Estimated by a model fitted to DFT

NiAs(10-11) on a Ta3S2(010) substrate by surrogate r2SCAN+rVV10 → ideal work of separation (W_sep) 0.93 J/m^2
P-3m1 SiTe2(0001) on Fd-3m ScNi2(111) by surrogate r2SCAN+rVV10 → ideal work of separation (W_sep) 2.78 J/m^2
R-3m Bi(0001) on Fm-3m ErAs(100) by surrogate r2SCAN+rVV10 → ideal work of separation (W_sep) 0.52 J/m^2
NbB(001) on a SrBi2O4(100) substrate by surrogate r2SCAN+rVV10 (remark: this method failed a lab check: work of separation) → ideal work of separation (W_sep) 1.03 J/m^2